crystal  functional  remark  Young's modulus [GPa]
amorphous Ga34As12P21Ta33  ML-r2SCAN+rVV10  a learned potential made the glass  117
amorphous Co39Ta23H38 at 2.405 g/cm³  ML-r2SCAN+rVV10  a learned potential made the glass  209
non-crystalline AlBON (32.4 at.% Al, 9.1 at.% B, 50.9 at.% O and 7.6 at.% N)  ML-r2SCAN+rVV10  a learned potential made the glass  149
non-crystalline HfPGaON (26.8 at.% Hf, 9.3 at.% P, 1.1 at.% Ga, 31.4 at.% O and 31.4 at.% N)  ML-r2SCAN+rVV10  a learned potential made the glass  151
non-crystalline bismuth tellurium aluminum tantalum oxide (Bi0.53Te0.24Al0.14Ta0.09O1.71)  ML-r2SCAN+rVV10  a learned potential made the glass  51.3
non-crystalline S-Te-Mg (22 at.% Te and 7 at.% Mg, balance S)  ML-r2SCAN+rVV10  a learned potential made the glass  15.2
non-crystalline potassium silicon oxide (K0.61Si0.39O1.085)  ML-r2SCAN+rVV10  a learned potential made the glass  33.4
non-crystalline boron magnesium oxide (B0.65Mg0.35O1.325)  ML-r2SCAN+rVV10  a learned potential made the glass  70
non-crystalline Sn-B-H (39 at.% B and 4 at.% H, balance Sn, ρ = 2.066 g/cm³)  ML-r2SCAN+rVV10  a learned potential made the glass  72
non-crystalline Se-As-Ge-S (21 at.% As, 19 at.% Ge and 10 at.% S, balance Se)  ML-r2SCAN+rVV10  a learned potential made the glass  16.1
non-crystalline zinc lanthanum oxide (Zn0.59La0.41O1.205)  ML-r2SCAN+rVV10  a learned potential made the glass  79
non-crystalline silicon lanthanum boron oxide (Si0.46La0.4B0.14O1.73)  ML-r2SCAN+rVV10  a learned potential made the glass  70
non-crystalline As-Se-Ge (26 at.% Se and 23 at.% Ge, balance As)  ML-r2SCAN+rVV10  a learned potential made the glass  29.2
non-crystalline W-P-Nb-O (cation ratio W:P:Nb = 81:14:5)  ML-r2SCAN+rVV10  a learned potential made the glass  39.5
a-W5Ta2Si3  ML-r2SCAN meta-GGA  a learned potential made the glass; the modulus is about 15% above a fully relaxed glass's  226
non-crystalline titanium niobium silicon oxide (Ti0.54Nb0.37Si0.09O2.185)  ML-r2SCAN+rVV10  a learned potential made the glass  92
amorphous Nb45Si29La18Ti8 oxide  ML-r2SCAN+rVV10  a learned potential made the glass  71
non-crystalline tantalum barium zirconium oxide (Ta0.6Ba0.26Zr0.14O2.04)  ML-r2SCAN+rVV10  a learned potential made the glass  74
non-crystalline YSiBON (24.4 at.% Y, 16 at.% Si, 1.7 at.% B, 31.9 at.% O and 26.1 at.% N)  ML-r2SCAN+rVV10  a learned potential made the glass  119
amorphous C62H26La6Si6 at 2.161 g/cm³  ML-r2SCAN+rVV10  a learned potential made the glass  156
non-crystalline tellurium lanthanum bismuth oxide (Te0.41La0.39Bi0.2O1.705)  ML-r2SCAN+rVV10  a learned potential made the glass  47.3
amorphous Zn69Ga28In3 oxide  ML-r2SCAN+rVV10  a learned potential made the glass  93
amorphous Si70Sr25Al5 oxide  ML-r2SCAN+rVV10  a learned potential made the glass  63
amorphous Ti70Si25Cu5 oxynitride with 50% N  ML-r2SCAN+rVV10  a learned potential made the glass  150
non-crystalline Ge-Sb (28 at.% Sb, balance Ge)  ML-r2SCAN+rVV10  a learned potential made the glass  58
non-crystalline Te-S-In-Sb (24 at.% S, 14 at.% In and 5 at.% Sb, balance Te)  ML-r2SCAN+rVV10  a learned potential made the glass  23.0
non-crystalline phosphorus zinc aluminum oxide (P0.4Zn0.32Al0.28O1.74)  ML-r2SCAN+rVV10  a learned potential made the glass  72
amorphous Al39Sb29Te22Se10  ML-r2SCAN+rVV10  a learned potential made the glass  42.1
non-crystalline SiHfON (32.3 at.% Si, 6.2 at.% Hf, 30.8 at.% O and 30.8 at.% N)  ML-r2SCAN+rVV10  a learned potential made the glass  153
non-crystalline niobium hafnium silicon yttrium oxide (Nb0.45Hf0.31Si0.15Y0.09O2.18)  ML-r2SCAN+rVV10  a learned potential made the glass  90
non-crystalline HfCaON (23.6 at.% Hf, 20.9 at.% Ca, 29.9 at.% O and 25.5 at.% N)  ML-r2SCAN+rVV10  a learned potential made the glass  105
amorphous Ni53Si47 oxynitride with 28% N  ML-r2SCAN+rVV10  a learned potential made the glass  108